Surrogate-model predictions

Task: estimate the ML-predicted r²SCAN+rVV10 result for Ti(0001) deposited on LiYF₄(112) (remark: this method failed a lab check: a work of adhesion's change between two substrates).
Answer: work of interfacial separation per unit area 1.09 J/m2

Q: What does ML-predicted r²SCAN+rVV10 give for hexagonal NbGe₂(0001)/cubic NbIr₃(111)?
A: The interface separation energy is 4.56 J/m2.

Q: What does ML-predicted r²SCAN+rVV10 give for Pm-3m PrCd(111) on Pm-3m SrHg(110)?
A: The interface separation energy is 1.4 J/m2.

Q: What does ML-predicted r²SCAN+rVV10 give for monoclinic Nb₂O₅(111)/orthorhombic SrCaSn(100)?
A: The interface separation energy is 1.41 J/m2.